Q: What does ML-r²SCAN with HSE06 band edges give for interstitial O in Bi3InO6 (space group R-3) (in the growth that favours it most) (remark: further charges may be stable)?
A: The formation energy for EF in the middle of the band gap is 0.3 eV.

Task: estimate the ML-r²SCAN with HSE06's shift result for amorphous Sn6Si80Se14 (at.%) (remark: a learned potential made the glass; this method failed a lab check).
Answer: estimated optical band gap Eg from the Tauc plot 1.2 eV

Q: What does ML-DFT (r2SCAN) give for a (10-14)-oriented surface of rhombohedral Na6CoSbIrS5 (space group #166)?
A: The γ_surf is 0.4 J/m2.

Q: What does an ML model of the study of a defect (r²SCAN, against HSE06's band edges) give for V on As's site in MgZnSi2As4 (space group I-4) (remark: further charges may be stable)?
A: The formation energy of the defect with the Fermi level at mid-gap, under growth conditions that favour it is 2.7 eV.